{"formula": "IrFeSeO4 (10-11)", "sg": "P3m1", "case": "from the bulk band edges", "xc": "ML-HSE06", "electron affinity (EA) [eV]": 4.08}
{"formula": "K2WO3S (20-1)", "sg": "C2/m", "case": "from the bulk band edges", "xc": "ML-HSE06", "electron affinity (EA) [eV]": 1.12}
{"formula": "H5P3O10 (101)", "sg": "P-1", "case": "from the bulk band edges", "xc": "ML-r2SCAN+rVV10", "electron affinity (EA) [eV]": 1.83}
{"formula": "Sr3MgO4 (111)", "sg": "Pmmm", "case": "from the bulk band edges", "xc": "ML-r²SCAN", "electron affinity (EA) [eV]": 0.15}
{"formula": "Pb3Nb2O8", "sg": "P-1", "case": "(001) surface, from the bulk band edges", "xc": "ML-HSE06", "electron affinity (EA) [eV]": 2.46}
{"formula": "Ga7Sb10", "sg": "R32", "case": "(01-12) surface, from the bulk band edges", "xc": "ML-r2SCAN+rVV10", "electron affinity (EA) [eV]": 4.09}
{"formula": "Fe2V2O7 (100)", "sg": "P2_1/c", "case": "from the bulk band edges", "xc": "ML-r2SCAN+U", "electron affinity (EA) [eV]": 5.01}
{"formula": "Mg2In2Ag2GeTe2Se6 (001)", "sg": "C2", "case": "from the bulk band edges", "xc": "ML-HSE06", "electron affinity (EA) [eV]": 4.64}